{"compound": "TlC10NF14", "space_group": "P-1", "method": "ML-r2SCAN+rVV10 shifted to the HSE06 gap", "direct-transition absorption onset at α = 1 × 10⁴ cm⁻¹ [eV]": 5.3}
{"compound": "TiC2O2N2", "space_group": "P1", "method": "ML-r2SCAN shifted to the HSE06 gap", "direct-transition absorption onset at α = 1 × 10⁴ cm⁻¹ [eV]": 2.5}
{"compound": "Na3BiF6", "space_group": "C2", "method": "ML-r2SCAN shifted to the HSE06 gap + spin-orbit coupling", "direct-transition absorption onset at α = 1 × 10⁴ cm⁻¹ [eV]": 5.6}
{"compound": "Ba3H5Cl", "space_group": "Cmcm", "method": "ML-r2SCAN shifted to the HSE06 gap", "direct-transition absorption onset at α = 1 × 10⁴ cm⁻¹ [eV]": 3.8}
{"compound": "InGeSiP", "space_group": "Pmc21", "method": "ML-r2SCAN+rVV10 shifted to the HSE06 gap", "direct-transition absorption onset at α = 1 × 10⁴ cm⁻¹ [eV]": 1.6}
{"compound": "Gd2BiAuS6", "space_group": "P-1", "method": "ML-r2SCAN shifted to the HSE06 gap", "direct-transition absorption onset at α = 1 × 10⁴ cm⁻¹ [eV]": 1.6}
{"compound": "Tl6CrCl8", "space_group": "I4/mmm", "method": "ML-r2SCAN+U shifted to the HSE06 gap", "direct-transition absorption onset at α = 1 × 10⁴ cm⁻¹ [eV]": 3.0}
{"compound": "Rb4Na8Cl9F3", "space_group": "Pmc21", "method": "ML-r2SCAN+rVV10 shifted to the HSE06 gap", "direct-transition absorption onset at α = 1 × 10⁴ cm⁻¹ [eV]": 6.3}
{"compound": "Rb2SI2Cl2", "space_group": "Pmm2", "method": "ML-r2SCAN+rVV10 shifted to the HSE06 gap", "direct-transition absorption onset at α = 1 × 10⁴ cm⁻¹ [eV]": 3.0}
{"compound": "Mg2Al2S5", "space_group": "P-3m1", "method": "ML-r2SCAN+rVV10 shifted to the HSE06 gap", "direct-transition absorption onset at α = 1 × 10⁴ cm⁻¹ [eV]": 3.9}
{"compound": "Be3PdTe4", "space_group": "P-4m2", "method": "ML-r2SCAN+rVV10 shifted to the HSE06 gap", "direct-transition absorption onset at α = 1 × 10⁴ cm⁻¹ [eV]": 1.8}
{"compound": "Hf2FePdBi2", "space_group": "I-42d", "method": "ML-r2SCAN shifted to the HSE06 gap", "direct-transition absorption onset at α = 1 × 10⁴ cm⁻¹ [eV]": 1.3}
{"compound": "Ba3CuAs2O9", "space_group": "C2/m", "method": "ML-r2SCAN shifted to the HSE06 gap", "direct-transition absorption onset at α = 1 × 10⁴ cm⁻¹ [eV]": 3.7}
{"compound": "CdP2O6", "space_group": "C2/c", "method": "ML-r2SCAN+U shifted to the HSE06 gap", "direct-transition absorption onset at α = 1 × 10⁴ cm⁻¹ [eV]": 6.9}
{"compound": "Rb3TbF6", "space_group": "I4/mmm", "method": "ML-r2SCAN shifted to the HSE06 gap", "direct-transition absorption onset at α = 1 × 10⁴ cm⁻¹ [eV]": 7.9}
{"compound": "Ga4Ge3SiO8N4", "space_group": "P2", "method": "ML-r2SCAN shifted to the HSE06 gap + spin-orbit coupling", "direct-transition absorption onset at α = 1 × 10⁴ cm⁻¹ [eV]": 4.3}